Properties predicted by machine learning for known or invented materials (not first-principles results)

crystal  symmetry  system  theory  remark  result
C5H10N2O  Cc, monoclinic  -  ML-r2SCAN+rVV10  -  estimated E_gap 4.71 eV
non-crystalline Te24.4Sr6.6Sc5.5O63.6  -  -  an ML model of a learned potential  -  mass density (ρ) 4.56 g/cc
AgVGd2S6  Cmc2_1, orthorhombic  -  ML-r²SCAN  -  estimated E_gap 0.87 eV
non-crystalline Si–Hf–Sc–O–N (29.2 at.% Si, 6.9 at.% Hf, 4.5 at.% Sc, 20.2 at.% O and 39.2 at.% N)  -  -  ML-r2SCAN with HSE06's shift  a learned potential made the glass; this method failed a lab check  estimated Tauc band gap 3.95 eV
CaSb2O6  P-31m  F on O's site, in the growth that favours it most  ML-r2SCAN with HSE06 band edges  further charges may be stable  formation energy for EF in the middle of the band gap 0.14 eV
Pnma SnSe(100) on R-3m La2GeI2(0001)  -  -  ML-r2SCAN+rVV10 with HSE06 band edges  -  hole barrier from SnSe into La2GeI2 0.35 eV
Ga2SnBi2  P4/mbm  (310) surface  ML-r2SCAN+rVV10  -  surface energy 0.45 J/m^2
monolayer α-In2Se3 (tetrahedral In down) on Pd(111)  -  -  ML-r2SCAN+rVV10  -  work of separation without relaxation 1.19 J/m^2
In dissolved in Au at 600 K  -  -  ML-r²SCAN  -  grain-boundary segregation free energy ΔG_seg -0.25 eV
Zn(0001)/WSSe monolayer (Se side down)  -  -  ML-r2SCAN+rVV10  -  work of separation without relaxation 0.43 J/m^2
Hf7Rh2B11  P-3m1, trigonal  -  ML-r²SCAN  -  ωp 2.86 eV
Cs2AuH2 (10-11) surface  R-3m, rhombohedral  -  ML-r2SCAN+rVV10  -  surface energy 0.16 J/m^2